1. (PH4)2NaFeF6 (#225): ML-HSE index of refraction (n) 1.519
2. ordered Mg0.5Cd0.5Se (#33): ML-HSE index of refraction (n) 2.22
3. Ti3VO8 (#21): ML-HSE index of refraction (n) 2.26
4. Ba2MnSiO6 (#225): ML-r2SCAN+U and HSE06 index of refraction (n) 2.36
5. CuSn3Ge4O12 (P-1): ML-HSEsol, of the electrons alone, at long wavelengths index of refraction (n) 1.99
6. La4FeAl3O12 (#2): ML-r2SCAN+U and HSE06 index of refraction (n) 2.10
7. SmMoO4 (#45): ML-r2SCAN+U and HSE06 index of refraction (n) 2.18
8. Sr4Hf4O11 (#1): ML-HSE index of refraction (n) 2.15
9. Y3Si6N11 (#8): ML-HSE index of refraction (n) 2.15
10. NaDySe2 (#166): ML-HSE index of refraction (n) 2.30
11. Y5AgS8 (#82): ML-r²SCAN index of refraction (n) 2.72
12. Sr8Bi3SbTe2 (#1): ML-HSEsol, of the electrons alone, at long wavelengths index of refraction (n) 2.94
13. K2AuCrF6 (#12): ML-HSE index of refraction (n) 1.579
14. CsNaPaS3 (P21/m): ML-r2SCAN, of the electrons alone, at long wavelengths index of refraction (n) 2.10
15. RbAl2AuS4 (Cmcm): ML-r2SCAN and r2SCAN+rVV10 index of refraction (n) 2.12
16. cubic Ca3AsN: ML-HSE index of refraction (n) 2.71